Machine-learned estimates follow: all values approximate what the named method would give, and none is a calculation or measurement. Some random noise has been added.

Based on estimated HSE, the E_b (isolated defects minus complex) for neutral pair from neutral constituents for Be on Si's site next to interstitial Mn in diamond cubic Si (Fd-3m) is estimated at 2.81 eV.
With the estimated r²SCAN functional, the relaxed film-substrate work of separation for a layer of Cr(110) on a substrate of NbO(110) with 2.7 hydrogen atoms per square nanometre sandwiched between them (remark: not checked against measurements) works out to 3.2 J/m².
We report the estimated r²SCAN+rVV10 work of separation after relaxation for the La(111)/PdSi(011) interface after the addition of silicon impurities at 6.0e14 cm⁻² (remark: this method has passed no lab check, and failed one on pairs that react) as about 2.3 J/m².
In the estimated r²SCAN+rVV10 description of Au(001) on IrO₂(110) with 1.3e15 atoms/cm² of magnesium where the two meet (remark: this method has passed no lab check, and failed one on pairs that react), the impurity-modified work of separation is 3.44 J/m².
For the binding energy (positive if they attract) (between neutral defects) for the H-Zr pair (H(i)–Zr(Si)) in zinc-blende Si0.5Ge0.5 (ordered alloy structure), the estimated HSE value is 1.20 eV.
Note on the Pt-Fe pair (Pt(i)–Fe(i)) in ZB InP: association energy for neutral defects (> 0 is attractive) with estimated HSE is about 1.16 eV.
The value we adopt for the estimated r²SCAN dopant segregation energy (best interface site relative to the semiconductor interior, negative if the interface is preferred) of an interstitial iron atom where Re meets Si(110) (remark: an idealized interface) is about -2.1 eV.
In estimated r²SCAN+rVV10, the relaxed separation energy per unit area associated with the Ir(111)/Ti-terminated Ti₂AlN(0001) interface with 1/4 ML of boron (remark: this method has passed no lab check, and failed one on pairs that react) is 6.17 J/m².
Within the estimated r²SCAN approximation, the segregation energy for a single aluminum atom replacing Ge sitting between the TaSi₂ film and the Ge(110) surface (remark: an idealized interface) takes the value -0.3 eV.
We report the estimated r²SCAN dopant segregation energy (positive if the dopant prefers the semiconductor interior to every interface site) for a single zinc atom replacing Si in the interfacial region of Ta₂Si/Si(001) (remark: an idealized interface) as -1.9 eV.
The value we adopt for the estimated HSE binding energy (positive if they attract) (between neutral defects) of Si on Se's site next to interstitial Pd in 2H-WSe2 (P63/mmc) is about 2.2 eV.
